Estimated by a model fitted to DFT

Crystal; Functional; Remark; Ideal work of separation [J m-2]
cubic Ag(111)/cubic V3Si(111); estimated r²SCAN+rVV10; -; 2.55
cubic ScNi2(111)/orthorhombic RuB2(100); estimated r²SCAN+rVV10; -; 4.73
interface between Ag(001) and BaO(110); estimated r²SCAN+rVV10; this method failed a lab check: a work of adhesion's change between two substrates; 0.92
cubic TbHg(111)/orthorhombic BeAl2O4(100); estimated r²SCAN+rVV10; this method failed a lab check: work of separation; 2.57
monoclinic NbSe3(001)/cubic Y2Ti2O7(110); estimated r²SCAN+rVV10; this method failed a lab check: work of separation; 0.81
Pm-3m NiAl(111) on Fm-3m GeTe(111); estimated r²SCAN+rVV10; this method failed a lab check: work of separation; 2.27
cubic TbMg(111)/cubic Rh(100); estimated r²SCAN+rVV10; -; 4.28
Pnma Fe3C(010) on Fm-3m Au(110); estimated r²SCAN+rVV10; -; 3.54
orthorhombic YSi(010)/hexagonal Zr5Al3C(10-10); estimated r²SCAN+rVV10; -; 2.04
Ibam Na3AgO2(001) on I41/a CaWO4(001); estimated r²SCAN+rVV10; -; 0.62
cubic Pd(111)/trigonal Ti3O(0001); estimated r²SCAN+rVV10; -; 5.71
Fd-3m YRh2(110) on Immm LiC(011); estimated r²SCAN+rVV10; this method failed a lab check: work of separation; 2.07
monoclinic Hf2Te(001)/orthorhombic YCuS2(101); estimated r²SCAN+rVV10; this method failed a lab check: work of separation; 0.76
hexagonal Ru(10-11)/tetragonal Sn(110); estimated r²SCAN+rVV10; -; 3.22
P6222 NbGe2(10-10) on P4/mmm TaRu(111); estimated r²SCAN+rVV10; -; 4.04
rhombohedral CaPtF6(01-12)/monoclinic Ga2O3(100); estimated r²SCAN+rVV10; -; 0.32
cubic LiZn(110)/orthorhombic RuSb2(010); estimated r²SCAN+rVV10; this method failed a lab check: work of separation; 1.67
tetragonal HfH2(101)/hexagonal RhTe(10-11); estimated r²SCAN+rVV10; -; 2.43
P63mc AlN(0001)A on Fm-3m KCl(100); estimated r²SCAN+rVV10; -; 0.65
P4/nmm HfSiS(001) on Im-3m W(100); estimated r²SCAN+rVV10; -; 2.53
cubic Co(111)/hexagonal MoS2(0001); estimated r²SCAN+rVV10; this method failed a lab check: work of separation; 1.27
cubic FeNi3(100)/orthorhombic SrSn(010); estimated r²SCAN+rVV10; -; 1.75
cubic Co(100)/hexagonal YCu5(0001); estimated r²SCAN+rVV10; -; 3.87
hexagonal ZrTe(10-11)/trigonal MgCl2(0001); estimated r²SCAN+rVV10; this method failed a lab check: work of separation; 0.37
R-3 ScCl3(0001) on Fm-3m K2SiF6(111); estimated r²SCAN+rVV10; -; 0.17
Fm-3m SrF2(110) on P31c Ge3N4(10-10); estimated r²SCAN+rVV10; -; 1.21
tetragonal NbIr(101)/orthorhombic Ni2Ge(100); estimated r²SCAN+rVV10; -; 3.42
Fm-3m YP(100) on P42/mnm IrO2(110); estimated r²SCAN+rVV10; -; 2.02
Pm-3m YMg(110) on Pm-3m BaNbO3(100); estimated r²SCAN+rVV10; -; 1.76
P-6m2 MoC(11-20) on P-3m1 Er2O2Se(01-11); estimated r²SCAN+rVV10; this method failed a lab check: work of separation; 1.44
orthorhombic Hf3AlN(001)/cubic CuS2(110); estimated r²SCAN+rVV10; -; 4.35
hexagonal CaP(10-10)/hexagonal ZnO(11-20); estimated r²SCAN+rVV10; -; 1.74